Properties predicted by machine learning for known or invented materials.

We ran ML-HSE on Au on N's site in Ba4ZnSi2N6 in Pnc2 (remark: further charges may be stable) and found that its (+/0) thermodynamic transition level above the valence band edge is 0.9 eV.

We ran ML-HSE06+SOC on Hg0.625Cd0.375S/Hg0.5625Zn0.25Mg0.1875S on InP(001) (remark: this method failed a lab check) and found that its valence band offset of Hg$_{0.625}$Cd$_{0.375}$S with respect to Hg$_{0.5625}$Zn$_{0.25}$Mg$_{0.1875}$S is 0.1 eV.

When Sc solute in Au at 600 K is calculated with ML-r²SCAN, the free energy of grain boundary segregation is -0.2 eV.

We ran ML-r²SCAN on DyHg6 in P4/mmm and found that its average linear thermal expansion coefficient at room temperature is 24 ppm/°C.

We ran ML-r²SCAN on Ga$_{27}$AsP$_{26}$ in F-43m and found that its ε$_{elec}$ from r2SCAN is 9.

When the In (001)/1L-MoTe$_2$ junction is calculated with ML-r2SCAN+rVV10 with HSE06 band edges (remark: this method failed a lab check), the electron barrier height is 0.5 eV.

We ran ML-r²SCAN on PaNbB$_4$ in P6/mmm and found that its ρ(300 K) is 9 μΩ-cm.

When melt-quenched amorphous Sb$_{15}$Ge$_{15}$S$_{70}$ is calculated with ML-HSE (remark: a learned potential made the glass), the predicted E$_g$ excluding tail states is 2.7 eV.

We ran ML-r²SCAN on LiCaMnH$_8$(110) in I-4 (from the bulk band edges) and found that its IP is 5.1 eV.

We ran ML-r2SCAN+rVV10 with HSE06 band edges on the point defect Se$_{Br}$ in CaBr$_2$·6H$_2$O in P321 (at the defect's most favorable μ limit) (remark: further charges may be stable) and found that its formation energy (E$_F$ = E$_g$/2) is 0.7 eV.

When K$_2$Be$_4$Ir$_7$O$_{19}$ in Pmmm is calculated with ML-r²SCAN, the predicted bandgap energy is 0.0 eV.

We ran ML-r2SCAN+U on SrMo(BO$_3$)$_2$ in I4$_1$/amd (remark: without LO-TO splitting) and found that its top zone-centre optical mode is 1313 cm^-1.

When Rb$_2$WS$_4$ in Pnma is calculated with ML-HSE06+D3, the predicted bandgap energy is 2.8 eV.

When crystalline Re$_3$W deposited on amorphous Al$_2$O$_3$ is calculated with ML-r²SCAN (remark: a learned potential made the glass; this method failed a lab check), the effective work function is 4.6 eV.

We ran ML-r2SCAN and r2SCAN+rVV10 on ZnGe3Cl8 in P63/mmc and found that its ε$_∞$ is 4.0.

We ran ML-r²SCAN on an isolated Zn solute atom in Ga in Fm-3m and found that its enthalpy of solution from the pure element is 0.2 eV.